# Surrogate-model predictions for real and hypothetical materials

Calculations on largely disordered BeIr on top of a-HfO2, with 2 O/nm² at the interface with ML-r2SCAN meta-GGA (remark: a learned potential made the glass) yield an unrelaxed work of separation of 3.30 J m⁻². Calculations on MoTi on top of a-ZrO2 with ML-r2SCAN meta-GGA (remark: a learned potential made the glass) yield an unrelaxed work of separation of 3.88 J m⁻². With ML-r2SCAN meta-GGA, we obtain for crystalline TiZrC2 on amorphous HfO2 with 2 O/nm² between them (remark: a learned potential made the glass) an unrelaxed work of separation of 3.87 J m⁻². With ML-r2SCAN meta-GGA, we obtain for PdCa on top of a-SiO2 (remark: a learned potential made the glass) an unrelaxed work of separation of 1.91 J m⁻². With ML-r2SCAN meta-GGA, we obtain for crystalline Ti3Mo on top of a-ZrO2 (remark: a learned potential made the glass) an unrelaxed work of separation of 4.48 J m⁻². Calculations on crystalline NbC on top of a-Al2O3, with 2 O/nm² at the interface with ML-r2SCAN meta-GGA (remark: a learned potential made the glass) yield an unrelaxed work of separation of 2.54 J m⁻². With ML-r2SCAN meta-GGA, we obtain for crystalline NbCd on amorphous Al2O3 (remark: a learned potential made the glass) an unrelaxed work of separation of 1.68 J m⁻². With ML-r2SCAN meta-GGA, we obtain for crystalline HfRu on top of a-Al2O3 (remark: a learned potential made the glass) an unrelaxed work of separation of 3.48 J m⁻². Calculations on crystalline Hf3Ti on top of a-HfSiO4, with 7 O/nm² at the interface with ML-r2SCAN meta-GGA (remark: a learned potential made the glass) yield an unrelaxed work of separation of 1.94 J m⁻². With ML-r2SCAN meta-GGA, we obtain for Tc3Rh on amorphous HfO2 (remark: a learned potential made the glass) an unrelaxed work of separation of 2.33 J m⁻². Calculations on GaHf on amorphous HfO2 with ML-r2SCAN meta-GGA (remark: a learned potential made the glass) yield an unrelaxed work of separation of 2.45 J m⁻². Calculations on crystalline NbRe on amorphous HfSiO4 with 7 O/nm² between them with ML-r2SCAN meta-GGA (remark: a learned potential made the glass) yield an unrelaxed work of separation of 1.71 J m⁻². With ML-r2SCAN meta-GGA, we obtain for Mn3Al on top of a-ZrO2 (remark: a learned potential made the glass) an unrelaxed work of separation of 2.34 J m⁻². Calculations on Ir3Co on top of a-ZrO2 with ML-r2SCAN meta-GGA (remark: a learned potential made the glass) yield an unrelaxed work of separation of 2.02 J m⁻². Calculations on Ag3Ti on top of a-SiO2 with ML-r2SCAN meta-GGA (remark: a learned potential made the glass) yield an unrelaxed work of separation of 0.41 J m⁻². With ML-r2SCAN meta-GGA, we obtain for AlSn on amorphous SiO2 (remark: a learned potential made the glass) an unrelaxed work of separation of 0.26 J m⁻².